Surrogate-model predictions

Within ML-predicted r2SCAN+rVV10, P3121 BeF2(10-10) on C2/m HgCdO2(11-1) is found to have a work of separation of 1.03 J/m². PdCu3(100) (Pm-3m) deposited on ZrN(100) (Fm-3m) was studied in ML-predicted r2SCAN+rVV10, where its work of separation equals 2.56 J/m². an AgMg(110)/Ta-terminated Ta2N(0001) stack was studied in ML-predicted r2SCAN+rVV10 (remark: this method has passed no lab check, and failed one on pairs that react), where its work of separation equals 3.06 J/m². MnPd(101) (P4/mmm) deposited on Pd2B(101) (Pnnm) was studied in ML-predicted r2SCAN+rVV10, where its work of separation equals 3 J/m². a Pd(001)/β-gallia-structured Al2O3(100) stack was studied in ML-predicted r2SCAN+rVV10 (remark: this method failed a lab check: a work of adhesion's change between two substrates), where its work of separation equals 0.82 J/m². Within ML-predicted r2SCAN+rVV10, RbAu(110) (Pm-3m) deposited on BaTiO3(100) (P4mm) is found to have a work of separation of 0.87 J/m². AcH2(111) (Fm-3m) deposited on Mo3Ga(111) (Pm-3n) was studied in ML-predicted r2SCAN+rVV10, where its work of separation equals 2.71 J/m². Within ML-predicted r2SCAN+rVV10, Ti2GaC(0001) (P6_3/mmc) deposited on ScPd3(110) (Pm-3m) is found to have a work of separation of 4.43 J/m². Within ML-predicted r2SCAN+rVV10, SrSe(100) (Fm-3m) deposited on ZnF2(100) (P4_2/mnm) is found to have a work of separation of 0.58 J/m². Within ML-predicted r2SCAN+rVV10, Pt(111) (Fm-3m) deposited on ZnCN2(110) (I-42d) (remark: this method failed a lab check: work of separation) is found to have a work of separation of 0.98 J/m². Within ML-predicted r2SCAN+rVV10, an Al(111)/TeO2(101) stack (remark: this method failed a lab check: a work of adhesion's change between two substrates) is found to have a work of separation of 2.55 J/m². Within ML-predicted r2SCAN+rVV10, I4/mmm Pa(110) on F-43m GaP(110) (remark: this method failed a lab check: work of separation) is found to have a work of separation of 2.38 J/m². IrSi(101) (Pnma) deposited on C(111) (Fd-3m) was studied in ML-predicted r2SCAN+rVV10 (remark: this method failed a lab check: work of separation), where its work of separation equals 4.91 J/m². Within ML-predicted r2SCAN+rVV10, Au(001) on Zr-ended SrZrO3(101) (orthorhombic perovskite structure) (remark: this method failed a lab check: a work of adhesion's change between two substrates) is found to have a work of separation of 1.12 J/m². Nb5Se4(110) (I4/m) deposited on NbC(100) (Fm-3m) was studied in ML-predicted r2SCAN+rVV10, where its work of separation equals 1.14 J/m². Within ML-predicted r2SCAN+rVV10, Co2MnSi(111) (Fm-3m) deposited on Hf5Al3N(0001) (P6_3/mcm) is found to have a work of separation of 4.33 J/m². ZnWO4(010) (P2/c) deposited on NdPdBi(110) (F-43m) was studied in ML-predicted r2SCAN+rVV10, where its work of separation equals 1.12 J/m². Within ML-predicted r2SCAN+rVV10, Fe3Si(110) (Fm-3m) deposited on Hf(0001) (P6_3/mmc) is found to have a work of separation of 4.14 J/m². Ti2AlC(0001) (P6_3/mmc) deposited on ScRh3(111) (Pm-3m) was studied in ML-predicted r2SCAN+rVV10, where its work of separation equals 4.86 J/m². Al(100) (Fm-3m) deposited on Zr(0001) (P6_3/mmc) was studied in ML-predicted r2SCAN+rVV10, where its work of separation equals 3.56 J/m². Re(0001) (P6_3/mmc) deposited on LaRh2(110) (Fd-3m) was studied in ML-predicted r2SCAN+rVV10, where its work of separation equals 3.71 J/m². Within ML-predicted r2SCAN+rVV10, I-4 Ni3P(110) on Pm-3m TmAu(110) is found to have a work of separation of 2.85 J/m². ZrSi(001) (Cmcm) deposited on NdZn(110) (Pm-3m) was studied in ML-predicted r2SCAN+rVV10, where its work of separation equals 2.48 J/m². Within ML-predicted r2SCAN+rVV10, Hf5Si3(0001) (P6_3/mcm) deposited on LiRhO2(0001) (R-3m) (remark: this method failed a lab check: work of separation) is found to have a work of separation of 2.3 J/m². Nb3S4(11-20) (P6_3/m) deposited on CaO(100) (Fm-3m) was studied in ML-predicted r2SCAN+rVV10 (remark: this method failed a lab check: work of separation), where its work of separation equals 0.75 J/m². Within ML-predicted r2SCAN+rVV10, TaN(10-10) (P-6m2) deposited on ScNiBi(110) (F-43m) (remark: this method failed a lab check: work of separation) is found to have a work of separation of 1.44 J/m². Pm-3m ScRh3(100) on F-43m AlSb(100) was studied in ML-predicted r2SCAN+rVV10 (remark: this method failed a lab check: work of separation), where its work of separation equals 3.94 J/m². Within ML-predicted r2SCAN+rVV10, Ta2Ni(110) (I4/mcm) deposited on LuPd(111) (Pm-3m) is found to have a work of separation of 4.24 J/m². Within ML-predicted r2SCAN+rVV10, a La(111)/TiSi(110) stack (remark: this method has passed no lab check, and failed one on pairs that react) is found to have a work of separation of 2.38 J/m². TaRu(111) (P4/mmm) deposited on CrB(111) (Cmcm) was studied in ML-predicted r2SCAN+rVV10, where its work of separation equals 4.58 J/m². Within ML-predicted r2SCAN+rVV10, SrNb4O6(001) (P4/mmm) deposited on YGe3(001) (Cmcm) is found to have a work of separation of 1.24 J/m². Within ML-predicted r2SCAN+rVV10, W(100) (Im-3m) deposited on Hf(0001) (P6_3/mmc) is found to have a work of separation of 5.52 J/m².